Neural-network predictions for known or invented materials (not first-principles results)

V2NbAlB8 (space group P6/mmm); ML-r2SCAN meta-GGA; bulk modulus under hydrostatic loading: 245 GPa
Zn8AuSi2 (space group C2/m); ML-r2SCAN meta-GGA; density of states at the Fermi level with spin-orbit coupling: 0.225 per eV per atom
PdAu8Al6 (space group R-3, no. 148); ML-r2SCAN meta-GGA; cohesive energy per atom: 3.91 eV per atom
Cs6Rb6La3YF24 (space group P-1, no. 2); ML-r2SCAN shifted to the HSE06 gap; n(589 nm): 1.47